Machine-learning estimates, not calculations

Compound; Theory; Remark; Result
MgF2 (101) with a SrAl4O7 (100) overlayer; ML-estimated r²SCAN+rVV10; -; interface separation energy 0.92 J m⁻²
Sc5Si3 (10-10) with a ZrTe3 (001) overlayer; ML-estimated r²SCAN+rVV10; -; interface separation energy 1.98 J m⁻²
TiAl (101) coating on Sc2Si2O7 (110) (thortveitite structure); ML-estimated r²SCAN+rVV10; this method failed a lab check: a work of adhesion's change between two substrates; work of interfacial separation per unit area 1.31 J m⁻²
Ga (010) coating on GaN (11−20) (wurtzite structure); ML-estimated r²SCAN+rVV10; this method failed its lab check; work of interfacial separation per unit area 1.64 J m⁻²
ZrCoBi (110) with an AuSn (0001) overlayer; ML-estimated r²SCAN+rVV10; this method failed a lab check: work of separation; interface separation energy 2.15 J m⁻²
K2Te (111) with an InP (110) overlayer; ML-estimated r²SCAN+rVV10; -; interface separation energy 0.21 J m⁻²
Bi(0001) on ThO2(110) (fluorite structure); ML-estimated r²SCAN+rVV10; this method failed a lab check: a work of adhesion's change between two substrates; work of interfacial separation per unit area 0.52 J m⁻²
ThNi2 (0001) with a PtTe2 (0001) overlayer; ML-estimated r²SCAN+rVV10; -; interface separation energy 2.33 J m⁻²
hexagonal CdSe (11-20) with a CuSbS2 (100) overlayer; ML-estimated r²SCAN+rVV10; -; interface separation energy 0.36 J m⁻²
P63/mmc Na3P(10-10) on P-3m1 ZrSe2(0001); ML-estimated r²SCAN+rVV10; -; interface separation energy 0.52 J m⁻²
rhombohedral LaAlO3 (10-14) with a Nb3Au (110) overlayer; ML-estimated r²SCAN+rVV10; this method failed a lab check: work of separation; interface separation energy 2.13 J m⁻²
R-3m HgIn(01-12) on P42/mnm MoO2(001); ML-estimated r²SCAN+rVV10; -; interface separation energy 1.2 J m⁻²